Surrogate-model predictions

At the ML-estimated r²SCAN+rVV10 level, LiO(10-10) on CsCuO(010) shows a work of interfacial separation of 0.62 J/m².

According to ML-estimated r²SCAN+rVV10, P63/mmc Ti2GaC(0001) on P2/c InTaO4(110) (remark: this method failed a lab check: work of separation) has a work of interfacial separation of 3.42 J/m².

At the ML-estimated r²SCAN+rVV10 level, Pb(001) on Mo2N(001) (anti-anatase structure) (remark: this method has passed no lab check, and failed one on pairs that react) shows a work of separation (WoS) of 1.7 J/m².

According to ML-estimated r²SCAN+rVV10, P6/mmm SrPd5(0001) on P4/nmm BiOCl(001) (remark: this method failed a lab check: work of separation) has a work of interfacial separation of 0.79 J/m².

At the ML-estimated r²SCAN+rVV10 level, Cr(110) on Sn-ended SrSnO3(010) (orthorhombic perovskite structure) (remark: this method failed a lab check: a work of adhesion's change between two substrates) shows a work of separation (WoS) of 3.1 J/m².

According to ML-estimated r²SCAN+rVV10, PtIn2(110) on CaF2(110) (remark: this method failed a lab check: work of separation) has a work of interfacial separation of 0.42 J/m².

According to ML-estimated r²SCAN+rVV10, the Au(001)–anti-anatase-structured Mo2N(100) interface (remark: this method has passed no lab check, and failed one on pairs that react) has a work of separation (WoS) of 2.78 J/m².

At the ML-estimated r²SCAN+rVV10 level, Immm Ti3B4(001) on P-3m1 Ti2O(01-11) shows a work of interfacial separation of 2.41 J/m².

At the ML-estimated r²SCAN+rVV10 level, W5Si3(100) on InTe(100) shows a work of interfacial separation of 1.72 J/m².

According to ML-estimated r²SCAN+rVV10, La(111) on Ti-ended Ti2GaC(0001) (211 MAX structure) (remark: this method has passed no lab check, and failed one on pairs that react) has a work of separation (WoS) of 2.76 J/m².

According to ML-estimated r²SCAN+rVV10, P63/mmc ZrNi3(0001) on P63mc BeO(0001)B (remark: this method failed a lab check: work of separation) has a work of interfacial separation of 2.15 J/m².

At the ML-estimated r²SCAN+rVV10 level, Pt(111) on TaRu(101) shows a work of interfacial separation of 5.58 J/m².

According to ML-estimated r²SCAN+rVV10, the La(001)–lithium metasilicate-structured Li2SiO3(100) interface (remark: this method failed a lab check: a work of adhesion's change between two substrates) has a work of separation (WoS) of 0.66 J/m².

According to ML-estimated r²SCAN+rVV10, Pm-3m LaSn3(111) on Pm-3m MgAg(111) has a work of interfacial separation of 1.63 J/m².

According to ML-estimated r²SCAN+rVV10, PdHg(101) on rock-salt NbN(100) has a work of interfacial separation of 1.67 J/m².

At the ML-estimated r²SCAN+rVV10 level, YbIn(110) on Te(10-10) (remark: this method failed a lab check: work of separation) shows a work of interfacial separation of 1.46 J/m².

According to ML-estimated r²SCAN+rVV10, ScPt3(110) on CuAlSe2(110) (remark: this method failed a lab check: work of separation) has a work of interfacial separation of 2.1 J/m².

According to ML-estimated r²SCAN+rVV10, P6/mmm ZrB2(11-20) on Pm-3m BaMoO3(100) has a work of interfacial separation of 2.84 J/m².

According to ML-estimated r²SCAN+rVV10, P4/mmm PdHg(110) on P21/c Ba2Bi2O5(10-1) (remark: this method failed a lab check: work of separation) has a work of interfacial separation of 0.64 J/m².

According to ML-estimated r²SCAN+rVV10, YSe(100) on PtP2(100) (remark: this method failed a lab check: work of separation) has a work of interfacial separation of 2.49 J/m².

At the ML-estimated r²SCAN+rVV10 level, Re(10-10) on Te2SO7(010) (remark: this method failed a lab check: work of separation) shows a work of interfacial separation of 0.62 J/m².

At the ML-estimated r²SCAN+rVV10 level, PrMg2(111) on AlN(0001)A (remark: this method failed a lab check: work of separation) shows a work of interfacial separation of 3.24 J/m².

According to ML-estimated r²SCAN+rVV10, Li2S(110) on InGaN2(100) [wurtzite (11-20)] has a work of interfacial separation of 0.9 J/m².

At the ML-estimated r²SCAN+rVV10 level, P6/mmm TaB2(10-11) on R32 Ni3Se2(10-11) shows a work of interfacial separation of 1.81 J/m².